- a-SiO2-Al2O3-Sc2O3 (molar ratio 58.2:24.8:17): an ML model of a learned potential mass density (ρ) 2.77 g cm⁻³
- SrMnAl3RhO8 in P63/mmc, #194, at 300 kelvin: ML-r2SCAN meta-GGA lattice thermal conductivity without isotope scattering 9.2 W m-1 K-1